Machine-learning estimates, not calculations

Task: estimate the estimated r2SCAN+rVV10 result for W(111) (Im-3m) grown on Sb(0001) (R-3m).
Answer: work of separation 2.86 J/m²

Task: estimate the estimated r2SCAN+rVV10 result for the La(111)/K-terminated KMgF<sub>3</sub>(001) interface (remark: this method failed a lab check: a work of adhesion's change between two substrates).
Answer: work of separation 0.52 J/m²

Task: estimate the estimated r2SCAN+rVV10 result for CaHI(001) (P4/nmm) grown on SiC(100) (F-43m).
Answer: work of separation 0.32 J/m²

Q: What does estimated r2SCAN+rVV10 give for LaPd<sub>3</sub>(100) (Pm-3m) grown on Ru(0001) (P6<sub>3</sub>/mmc)?
A: The work of separation is 3.66 J/m².

Q: What does estimated r2SCAN+rVV10 give for the Al(111)/Ni<sub>2</sub>Si(100) interface (remark: this method has passed no lab check, and failed one on pairs that react)?
A: The work of separation is 3.12 J/m².

Q: What does estimated r2SCAN+rVV10 give for P6/mmm ThNi2(10-11) on Immm Sr2PdO3(001) (remark: this method failed a lab check: work of separation)?
A: The work of separation is 1.44 J/m².

Task: estimate the estimated r2SCAN+rVV10 result for Co<sub>2</sub>MnSi(110) (Fm-3m) grown on YGe<sub>3</sub>(010) (Cmcm).
Answer: work of separation 3.35 J/m²

Q: What does estimated r2SCAN+rVV10 give for K(110) on SrF2(110) (fluorite structure) (remark: this method failed a lab check: a work of adhesion's change between two substrates)?
A: The work of separation is 0.32 J/m².

Q: What does estimated r2SCAN+rVV10 give for HgI<sub>2</sub>(001) (P4<sub>2</sub>/nmc) grown on Sr<sub>2</sub>Ge(100) (Pnma)?
A: The work of separation is 1.51 J/m².

Q: What does estimated r2SCAN+rVV10 give for Ca<sub>2</sub>Ta<sub>2</sub>O<sub>7</sub>(110) (Fd-3m) grown on GdAlO<sub>3</sub>(001) (Pnma)?
A: The work of separation is 1.29 J/m².

Task: estimate the estimated r2SCAN+rVV10 result for Si(100) (Fd-3m) grown on YCrO<sub>3</sub>(001) (Pnma).
Answer: work of separation 2.47 J/m²

Task: estimate the estimated r2SCAN+rVV10 result for TiSe<sub>2</sub>(0001) (P-3m1) grown on BeTe(100) (F-43m) (remark: this method failed a lab check: work of separation).
Answer: work of separation 0.4 J/m²

Q: What does estimated r2SCAN+rVV10 give for SrF<sub>2</sub>(111) (Fm-3m) grown on BaSnO<sub>3</sub>(100) (Pm-3m)?
A: The work of separation is 0.61 J/m².

Task: estimate the estimated r2SCAN+rVV10 result for Zr<sub>3</sub>Si(100) (P4<sub>2</sub>/n) grown on Sr<sub>2</sub>ZnN<sub>2</sub>(001) (I4/mmm) (remark: this method failed a lab check: work of separation).
Answer: work of separation 2.44 J/m²

Q: What does estimated r2SCAN+rVV10 give for Ru<sub>2</sub>Si(010) (Pnma) grown on HfO<sub>2</sub>(100) (Pca2<sub>1</sub>) (remark: this method failed a lab check: work of separation)?
A: The work of separation is 1.54 J/m².

Task: estimate the estimated r2SCAN+rVV10 result for PdSi(011) (Pnma) grown on Al<sub>2</sub>O<sub>3</sub>(100) (C2/m) (remark: this method failed a lab check: work of separation).
Answer: work of separation 0.41 J/m²

Q: What does estimated r2SCAN+rVV10 give for the CuAu(101)/MoO<sub>3</sub>(100) interface (remark: this method failed a lab check: a work of adhesion's change between two substrates)?
A: The work of separation is 0.71 J/m².

Q: What does estimated r2SCAN+rVV10 give for PbS(110) (Fm-3m) grown on Sr<sub>2</sub>GeSe<sub>4</sub>(010) (Ama2)?
A: The work of separation is 0.58 J/m².

Task: estimate the estimated r2SCAN+rVV10 result for C2/m Pt3Si(10-1) on Im-3m W(100).
Answer: work of separation 5.18 J/m²

Task: estimate the estimated r2SCAN+rVV10 result for Mg(10-10) (P6<sub>3</sub>/mmc) grown on ZrO<sub>2</sub>(101) (P4<sub>2</sub>/nmc) (remark: this method failed a lab check: work of separation).
Answer: work of separation 0.91 J/m²

Task: estimate the estimated r2SCAN+rVV10 result for Pm-3m NiAl(110) on Ibam SiSe2(100) (remark: this method failed a lab check: work of separation).
Answer: work of separation 0.28 J/m²

Task: estimate the estimated r2SCAN+rVV10 result for P63/mmc PdTe(10-10) on Fm-3m HfN(100).
Answer: work of separation 1.49 J/m²

Q: What does estimated r2SCAN+rVV10 give for P-43m Cu3TaS4(110) on Fd-3m La2Hf2O7(110)?
A: The work of separation is 0.75 J/m².

Q: What does estimated r2SCAN+rVV10 give for HfB<sub>2</sub>(11-20) (P6/mmm) grown on TaAs(103) (I4<sub>1</sub>md)?
A: The work of separation is 2.53 J/m².

Q: What does estimated r2SCAN+rVV10 give for Pt<sub>2</sub>Si(101) (I4/mmm) grown on ScNi<sub>2</sub>(100) (Fd-3m)?
A: The work of separation is 3.94 J/m².

Task: estimate the estimated r2SCAN+rVV10 result for MoO<sub>2</sub>(10-1) (P2<sub>1</sub>/c) grown on AlN(11-20) (P6<sub>3</sub>mc) (remark: this method failed a lab check: work of separation).
Answer: work of separation 1.91 J/m²

Q: What does estimated r2SCAN+rVV10 give for TaC(100) (Fm-3m) grown on CaMg<sub>2</sub>As<sub>2</sub>(0001) (P-3m1) (remark: this method failed a lab check: work of separation)?
A: The work of separation is 0.92 J/m².

Task: estimate the estimated r2SCAN+rVV10 result for Cu(100) (Fm-3m) grown on BiOI(001) (P4/nmm) (remark: this method failed a lab check: work of separation).
Answer: work of separation 0.6 J/m²

Task: estimate the estimated r2SCAN+rVV10 result for the Ce(111)/TiC(110) interface (remark: this method has passed no lab check, and failed one on pairs that react).
Answer: work of separation 4.06 J/m²

Task: estimate the estimated r2SCAN+rVV10 result for AuSn<sub>4</sub>(001) (Ccce) grown on Ag<sub>2</sub>F(01-11) (P-3m1).
Answer: work of separation 1.06 J/m²

Task: estimate the estimated r2SCAN+rVV10 result for Pm-3m ScPt(110) on Pm-3m SrTiO3(110) (remark: this method failed a lab check: work of separation).
Answer: work of separation 1.78 J/m²

Q: What does estimated r2SCAN+rVV10 give for Co<sub>2</sub>MnSi(211) (Fm-3m) grown on YSi<sub>2</sub>(001) (I4<sub>1</sub>/amd)?
A: The work of separation is 3.45 J/m².